These calculated values have been blurred a little, so none is exact.

The entry for N in place of As or P at the interface of In0.5Al0.5As on InP(001) (1.43×10¹⁴ per cm²) records the approximate HSE06 band offset shift (In0.5Al0.5As − InP) as -0.02 eV.
Using approximate HSE06, we find that the band offset shift (In0.5Al0.5As − In0.5Ga0.5As) for oxygen occupying the arsenic site at the boundary between the In0.5Al0.5As layer and the underlying In0.5Ga0.5As(001) (1.44 x 10^14 cm^-2) is about 0.0 eV.
As for B_Al or B_Ga at the Al0.25Ga0.75N/GaN(0001) interface (2.85 x 10^14 cm^-2), the band offset shift (Al0.25Ga0.75N − GaN) with approximate HSE06 comes out at 0.0 eV.
Result for substitutional Mg on the Si site at the GaP/Si(001) interface (1.69 x 10^14 cm^-2), approximate HSE06 level, change in the band offsets of GaP relative to Si: about 0.46 eV.
Result for substitutional Sn on the Si site at the GaP/Si(001) interface (1.69 x 10^14 cm^-2), approximate r2SCAN level, change in the band offsets of GaP relative to Si: 0.04 eV.
Evaluating the band offset shift (Al0.5Ga0.5As − GaAs) for Sc in place of Al or Ga at the interface of Al0.5Ga0.5As on GaAs(001) (1.56×10¹⁴ per cm²) with approximate r2SCAN gives about 0.02 eV.
The band offset shift (In0.5Al0.5As − InP) that approximate HSE06 assigns to B_Al or B_In at the In0.5Al0.5As/InP(001) interface (1.43 x 10^14 cm^-2) is 0.0 eV.
Next is Sc_Al or Sc_Ga at the Al0.5Ga0.5As/GaAs(001) interface (0.78 x 10^14 cm^-2), where approximate r2SCAN puts the band offset shift (Al0.5Ga0.5As − GaAs) at about 0.00 eV.
The change in the band offsets of Si0.5Ge0.5 relative to Si obtained with approximate r2SCAN for Sn_Ge or Sn_Si at the Si0.5Ge0.5/Si(111) interface (1.95 x 10^14 cm^-2) (remark: the alloy is an ordered stand-in) is about 0.00 eV.
Turning to interstitial Cl at the In0.25Ga0.75N/GaN(0001) interface (2.85 x 10^14 cm^-2), the approximate r2SCAN band offset shift (In0.25Ga0.75N − GaN) amounts to about 0.96 eV.
Question: For antimony occupying the arsenic site at the boundary between the Al0.25Ga0.75As layer and the underlying GaAs(001) (0.78 x 10^14 cm^-2), what is the band offset shift (Al0.25Ga0.75As − GaAs) in approximate r2SCAN? Answer: 0.02 eV.
For Sb_As or Sb_P at the In0.5Ga0.5P/GaAs(001) interface (1.56 x 10^14 cm^-2), the band offset shift (In0.5Ga0.5P − GaAs) at the approximate HSE06 level of theory is 0.00 eV.
Within the approximate HSE06 approximation, the change in the band offsets of Si0.5Ge0.5 relative to Si for N_Ge or N_Si at the Si0.5Ge0.5/Si(001) interface (1.69 x 10^14 cm^-2) (remark: another sort of site lies lower; the alloy is an ordered stand-in) takes the value about 0.00 eV.
In this work, the band offset shift (In0.5Ga0.5As − InP) for Fe_Ga or Fe_In at the In0.5Ga0.5As/InP(001) interface (1.43 x 10^14 cm^-2) at the approximate HSE06 level is 0.02 eV.
In the case of B_Ga or B_In at the In0.5Ga0.5P/GaAs(001) interface (1.56 x 10^14 cm^-2), the band offset shift (In0.5Ga0.5P − GaAs) from approximate r2SCAN is about 0.00 eV.
Within approximate HSE06, the shift in band alignment of silicon with respect to Si0.75Ge0.25 for O as an interstitial at the interface of Si on Si0.75Ge0.25(001) (1.66×10¹⁴ per cm²) (remark: the alloy is an ordered stand-in; a nearly equal site gives another shift) comes to about -0.06 eV.
